Estimates, from a fitted model

Each compound, then its ML-estimated Debye temperature [kelvin]
intermetallic HfCr0.1Al1.9 = 393
bismuth chromium sulfide Bi1.58Cr0.42S3 (R-3m, no. 166) = 210
Zr0.8Hf0.2GeNi2 (Fm-3m, no. 225) = 338
Eu3Mn2C6 = 321
PrTeP = 258
intermetallic SrFe11Ti = 375
Ag2CdH4(SeO5)2 = 247
intermetallic Cr2Rh = 441
HfZrTaNbV = 208
Ba0.85Ru4P11.88In0.12 = 541
Ba2Ca3As2O2 = 281
Hg0.15Mg2.85Sb0.995Bi0.995Te0.01 = 188
intermetallic Zr5Sn4Rh2 = 319
chromium oxide Cr3O = 504
chromium gallium oxide Cr0.06Ga1.94O3 = 562
EuHfO = 274